# Approximate values from a learned model for real and hypothetical materials

When the MgO(100)/YOF(0001) heterojunction is calculated with ML-r2SCAN+rVV10 with HSE06 band edges, the valence band offset (MgO relative to YOF) is 1.22 eV.